Values estimated by a neural network for real and hypothetical materials (not calculations).

formula	space group	case	theory	remark	result
barium molybdenum oxide (BaMo2O4)	Fd-3m	paired Ba-on-Mo and Mo-on-Ba antisites, charge: 0	ML-r²SCAN	-	antisite pair formation energy (nearby sites) 3.45 eV
LaScO3/LaAl0.75Sc0.25O3 on PbHf0.5Ge0.5O3(001)	-	-	an ML model of a dielectric-dependent hybrid with spin–orbit coupling	this method failed a lab check	band offset CBM(LaAl0.75Sc0.25O3) − CBM(LaScO3) -0.27 eV